Estimated by a model fitted to DFT

{"formula": "hexagonal Ti(0001)/orthorhombic ZrSi(010)", "xc": "estimated r²SCAN+rVV10", "ideal work of separation [J/m²]": 4.3}
{"formula": "cubic V₃Si(100)/cubic LaNi₂(100)", "xc": "estimated r²SCAN+rVV10", "ideal work of separation [J/m²]": 3.54}
{"formula": "F-43m GaAs(110) on Pm-3m CsCl(110)", "xc": "estimated r²SCAN+rVV10", "ideal work of separation [J/m²]": 0.28}
{"formula": "cubic ZrW₂(111)/cubic Cu(110)", "xc": "estimated r²SCAN+rVV10", "ideal work of separation [J/m²]": 4.15}
{"formula": "trigonal SrZn₂As₂(0001)/cubic ZnTe(111)B", "xc": "estimated r²SCAN+rVV10", "ideal work of separation [J/m²]": 0.85}
{"formula": "orthorhombic Sr₃Sn₂O₇(100)/cubic AlAs(100)", "xc": "estimated r²SCAN+rVV10", "ideal work of separation [J/m²]": 1.53}
{"formula": "orthorhombic NbB(010)/cubic Pd(111)", "xc": "estimated r²SCAN+rVV10", "ideal work of separation [J/m²]": 5.18}
{"formula": "I41md NbAs(101) on I4/mmm In(001)", "xc": "estimated r²SCAN+rVV10", "ideal work of separation [J/m²]": 1.91}
{"formula": "trigonal Pr₂O₃(0001)/cubic TlBr(110)", "xc": "estimated r²SCAN+rVV10", "ideal work of separation [J/m²]": 0.56}
{"formula": "Fm-3m NaF(100) on Pnma SrIn2O4(001)", "xc": "estimated r²SCAN+rVV10", "ideal work of separation [J/m²]": 0.84}
{"formula": "monoclinic InTaO₄(010)/orthorhombic Si₂N₂O(110)", "xc": "estimated r²SCAN+rVV10", "ideal work of separation [J/m²]": 2.85}
{"formula": "cubic LuMg(110)/cubic Cu₂O(110)", "xc": "estimated r²SCAN+rVV10", "remark": "this method failed a lab check: work of separation", "ideal work of separation [J/m²]": 2.94}
{"formula": "hexagonal Ta₃AlC₂(0001)/cubic VRh₃(110)", "xc": "estimated r²SCAN+rVV10", "ideal work of separation [J/m²]": 5.7}
{"formula": "hexagonal Ti(10-10)/tetragonal CuMnAs(100)", "xc": "estimated r²SCAN+rVV10", "ideal work of separation [J/m²]": 3.51}
{"formula": "cubic Rh(111)/cubic InSb(110)", "xc": "estimated r²SCAN+rVV10", "remark": "this method failed a lab check: work of separation", "ideal work of separation [J/m²]": 2.23}
{"formula": "cubic LaPt₂(111)/cubic Co(111)", "xc": "estimated r²SCAN+rVV10", "ideal work of separation [J/m²]": 2.97}
{"formula": "I4/mmm Pa(110) on Fd-3m MgCu2(110)", "xc": "estimated r²SCAN+rVV10", "ideal work of separation [J/m²]": 3.32}
{"formula": "orthorhombic PtGe₂(101)/cubic Pt(111)", "xc": "estimated r²SCAN+rVV10", "ideal work of separation [J/m²]": 3.18}
{"formula": "cubic ThGe(100)/cubic TiW(110) [bcc (110)]", "xc": "estimated r²SCAN+rVV10", "ideal work of separation [J/m²]": 3.05}
{"formula": "cubic NdPt₂(100)/cubic NaCl(110)", "xc": "estimated r²SCAN+rVV10", "remark": "this method failed a lab check: work of separation", "ideal work of separation [J/m²]": 0.76}
{"formula": "P63/mmc Cd(0001) on P-3m1 Nd2O2S(0001)", "xc": "estimated r²SCAN+rVV10", "remark": "this method failed a lab check: work of separation", "ideal work of separation [J/m²]": 0.63}
{"formula": "Im-3m W(100) on I-4 ZnAl2Se4(001)", "xc": "estimated r²SCAN+rVV10", "remark": "this method failed a lab check: work of separation", "ideal work of separation [J/m²]": 2.4}
{"formula": "cubic CsPbBr₃(100)/orthorhombic FeP₂(101)", "xc": "estimated r²SCAN+rVV10", "ideal work of separation [J/m²]": 0.79}
{"formula": "P63/mmc Pm(0001) on Pm-3m TmAu(111)", "xc": "estimated r²SCAN+rVV10", "ideal work of separation [J/m²]": 2.34}
{"formula": "trigonal Ta₂C(0001)/cubic NiO(100)", "xc": "estimated r²SCAN+rVV10", "remark": "this method failed a lab check: work of separation", "ideal work of separation [J/m²]": 1.51}
{"formula": "P-3m1 Ti2O(0001) on R-3m Bi4Se3(0001)", "xc": "estimated r²SCAN+rVV10", "ideal work of separation [J/m²]": 2.85}
{"formula": "hexagonal WC(10-10)/cubic YPtSb(100)", "xc": "estimated r²SCAN+rVV10", "remark": "this method failed a lab check: work of separation", "ideal work of separation [J/m²]": 2.66}
{"formula": "Ag(001) on YF3(010) (β-YF3 structure)", "xc": "estimated r²SCAN+rVV10", "remark": "this method failed a lab check: a work of adhesion's change between two substrates", "ideal work of separation [J/m²]": 0.4}
{"formula": "hexagonal Zr₃Al₃C₅(0001)/orthorhombic LaRh(111)", "xc": "estimated r²SCAN+rVV10", "ideal work of separation [J/m²]": 2.43}
{"formula": "rhombohedral Mo₃Te₄(01-12)/TiO₂(100) (P4₂/mnm)", "xc": "estimated r²SCAN+rVV10", "remark": "this method failed a lab check: work of separation", "ideal work of separation [J/m²]": 0.16}
{"formula": "P6/mmm LaGa2(0001) on R-3c Al2O3(0001)", "xc": "estimated r²SCAN+rVV10", "remark": "this method failed a lab check: work of separation", "ideal work of separation [J/m²]": 2.09}
{"formula": "cubic Li(110)/cubic LiZnP(110)", "xc": "estimated r²SCAN+rVV10", "remark": "this method failed a lab check: work of separation", "ideal work of separation [J/m²]": 1.1}